formula, symmetry, case, method, remark, result
Y3PdSi2, Pnma, (101) surface, ML-LDA, -, electron work function 3.12 eV
a-HfO2 covered by Bi3Tc, -, -, ML-r2SCAN, a learned potential made the glass; this method failed a lab check, effective work function of the metal on the dielectric 4.33 eV
Ti3Cu4/Cd2SeTe(001) metal-semiconductor junction, -, -, ML-r2SCAN with HSE06 band edges, this method failed a lab check, φBn -0.07 eV
amorphous Si-B-Zr-O (cation ratio Si:B:Zr = 43:42:15), -, -, ML-r2SCAN, a learned potential made the glass, εs 5.17
amorphous gallium-tellurium (47 at.% Ga and 53 at.% Te), -, -, ML-r2SCAN+D3, a learned potential made the glass, per-atom formation energy -0.33 eV/atom
Mn6H11, C2, -, ML-r2SCAN, -, r2SCAN high-frequency relative permittivity 9.6
Sc18Zn6Fe6Ag3Pd2, Immm, -, ML-r2SCAN, -, direction-averaged coefficient of linear thermal expansion (CLTE) at 300 K 12.2 ppm/°C
LiPd2Cu, P4/mmm, (102) surface, ML-r2SCAN, -, E_ads(F) from r2SCAN -0.97 eV
1L α-In2Se3 (octahedral In down)/NiSi2(110), -, -, ML-r2SCAN+rVV10 with HSE06 band edges, this method failed a lab check, φBn -0.37 eV
MgSiO3, Pmm2, -, ML-r2SCAN, -, direction-averaged phonon thermal conductivity of the isotopically pure crystal at 300 K from the Boltzmann transport equation with r2SCAN 11.3 W/mK
CoLi2Se2, Ibam, 300 K, ML-r2SCAN, -, phonon thermal conductivity of the isotopically pure crystal 3.5 W/mK
film of BaZnOS(110) on GaAs(100), -, -, ML-r2SCAN+rVV10 with HSE06 band edges, -, valence band discontinuity ΔEv (positive if higher in BaZnOS) -1.21 eV
Al0.4375Ga0.5625P0.6875Sb0.3125/Al0.8125Ga0.1875As on GaAs0.6875Sb0.3125(110), -, -, ML-HSE06 + SOC, this method failed a lab check, valence band discontinuity ΔEv (positive if higher in Al0.4375Ga0.5625P0.6875Sb0.3125) 0.41 eV
amorphous Ta69Al14Sr10Li7 oxide, -, -, ML-r2SCAN+rVV10, a learned potential made the glass, E 88 GPa
In4ZrGe7C, C2, -, ML-r2SCAN, -, resistivity ρ at 300 K 73 μΩ·cm
Rb7CaZn3SbTe6, P63/mmc, -, ML-r2SCAN, -, ΔHf -1.10 eV/atom
La2PoTeSe4O4, C2, -, ML-r2SCAN+rVV10, -, estimated bandgap 0.86 eV
amorphous Si79Fe21 at 2.422 g/cm³, -, -, ML-r2SCAN+rVV10, a learned potential made the glass, E 141 GPa
interface between a-Si0.7Al0.3O1.59N0.18 and Ga2AsP, -, -, ML-r2SCAN with hybrid band edges, a learned potential made the glass; this method failed a lab check, conduction-band offset ΔEc (Si0.7Al0.3O1.59N0.18 minus Ga2AsP) 3.16 eV
PuNpK2S4, P2/m, -, ML-r2SCAN+rVV10, -, effective mass of a hole (m*h) 1.11 mₑ
CuBS2(110) with a MgPd(110) overlayer, -, -, ML-r2SCAN+rVV10 with HSE06 band edges, this method failed a lab check, φBn 1.28 eV
Zn4AuHf, P6/mmm, -, ML-r2SCAN, -, bulk modulus 120 GPa
Sn6Ni15ZrLa2Ba, Cmcm, "Sn_Ni + Ni_Sn antisite pair, charge: 0", ML-r2SCAN, -, E_f (close antisite pair) 1.44 eV
Fe2CrMn3Si2, P4/mmm, -, ML-r2SCAN, -, bulk modulus 153 GPa
ordered SiTe0.5S1.5, P2_1, -, ML-r2SCAN+rVV10, -, direction-averaged phonon thermal conductivity of the isotopically pure crystal at 300 K from the Boltzmann transport equation with r2SCAN 3.23 W/mK
"amorphous germanium-tellurium-selenium (35 at.% Ge, 9 at.% Te and 56 at.% Se)", -, -, ML-r2SCAN+rVV10, a learned potential made the glass, E 18.4 GPa
Cu3Au(111) on PbWO4(101) (scheelite structure), -, -, ML-r2SCAN+rVV10 with HSE06 band edges, -, φBn 2.07 eV
ScTi3N2, Immm, -, "ML-r2SCAN, quasi-harmonic to first order", -, mean linear thermal expansion coefficient at 300 K from r2SCAN 6.5 ppm/°C
WSe2(0001) with a TmIn3(111) overlayer, -, -, ML-r2SCAN+rVV10 with HSE06 band edges, this method failed a lab check; 4f levels left out, φBn 0.39 eV
film of PbTe(110) on rhombohedral Al2O3(0001), -, -, ML-r2SCAN+rVV10 with HSE06 band edges, -, valence band discontinuity ΔEv (positive if higher in PbTe) 2.89 eV
"Sn/ZnS0.375Se0.3125Te0.3125 interface, pseudomorphic on GaAs(110)", -, -, ML-HSE06 + SOC, this method failed a lab check, valence band discontinuity ΔEv (positive if higher in Sn) 1.33 eV
Zn5Ga3Pd6PtAu2, P312, -, ML-r2SCAN, -, bulk modulus 151 GPa